Y2Rh2Zn (C2/c) was studied in ML-r²SCAN, where its formation energy per atom equals -0.77 eV/atom.

molybdenum manganese boride (MoMnB2) (#59) was studied in ML-r²SCAN, where its plasma frequency equals 3.26 eV.

glassy Ge40Sb23S37 was studied in ML-r2SCAN+rVV10 (remark: a learned potential made the glass), where its Young's modulus (Y) equals 36.6 GPa.

a film of ZrVSi on Ga2AsP(110) was studied in ML-r2SCAN with HSE06 band edges (remark: this method failed a lab check), where its Schottky barrier to the conduction band equals 0.93 eV.

K8Na2In2OS7 (#1) was studied in ML-r2SCAN+rVV10, where its hole effective mass m_h* equals 11.4 m_0.

Within ML-r²SCAN, TiRh3Al2 intermetallic (#129) is found to have a compression modulus of 212 GPa.

glassy Si0.68Ca0.32O1.285N0.263 was studied in ML-r2SCAN+rVV10 (remark: a learned potential made the glass), where its mass density (ρ) equals 2.72 g/cm^3.

Ag(001) on Al-ended Nb2AlC(0001) (211 MAX structure) was studied in ML-r2SCAN+rVV10 (remark: this method failed a lab check), where its W_sep equals 2.66 J m-2.